ZrAu6Zn (space group P4/mmm), (201) surface / an ML model of the study of adsorption in HSE06 (starting from r²SCAN+rVV10's structures) / O adsorption energy (HSE06) -0.28 eV
LaSi11 (space group I41/amd), (210) surface / an ML model of the study of adsorption in HSE06+D4 (starting from r²SCAN's structures) / HCOO adsorption energy (HSE06+D4) -2.69 eV